Machine-learning estimates, not calculations

cuprite copper(I) oxide, Ga diffusing interstitially, q=+3 by ML-estimated r2SCAN => migration barrier 0.59 eV
β-silicon nitride, Be diffusing interstitially, q=0 by surrogate r2SCAN => migration barrier 0.6 eV